ML estimates for real and hypothetical materials (not first-principles results):

- CrSi on AlN(0001): ML-DFT-r2SCAN interfacial energy per unit area (γ_int) 2.6 J m-2
- Al1 Er1 S3 in Ama2, neutral V_S center, S-rich: ML-HSE06+D3 formation enthalpy 4.0 eV
- film of Mg2Si(111) (Fm-3m) on BaTiO3(100) (P4mm): ML-r2SCAN+rVV10 with HSE06 band edges VBO (Mg2Si relative to BaTiO3) 3.3 eV
- HfTiN in I41md: ML-DFT-r2SCAN B_0 188 GPa
- Br3 Cl1 Sn2 in C2/m: ML-r2SCAN+rVV10 electron effective mass 0.5 mₑ
- TiWP amorphous alloy (atomic ratio Ti:W:P = 58:6:36): ML-DFT-r2SCAN (remark: a learned potential made the glass) E_form -0.8 eV/atom
- Al1 Fe2 O6 in P42/mnm: ML-DFT-r2SCAN modulus of rigidity 110 GPa
- diphosphorus pentasulfide in C2/c: ML-r2SCAN+rVV10 electron effective mass 1.4 mₑ